ML estimates for possibly hypothetical materials (not first-principles results):

[ML-HSE06] YU2InO8 [R-3m], yttrium-site zirconium (Zr_Y) (remark: further charges may be stable): trap level Et − Ev (0/+1) = 1.87 eV
[ML-HSE06] Al5C3N [P63mc], nitrogen-site oxygen (O_N) (remark: further charges may be stable): trap level Et − Ev (0/+1) = 1.65 eV
[ML-r²SCAN+rVV10 with HSE06 band edges] CsDySe2 [R-3m], antisite selenium on the cesium sublattice (Se_Cs) (remark: further charges may be stable; 4f levels left out): trap level Et − Ev (0/+1) = 0.78 eV
[ML-HSE06] CdZn2Te3 [Imm2], zinc self-interstitial (Zn_i) (remark: further charges may be stable): trap level Et − Ev (0/+1) = 1.34 eV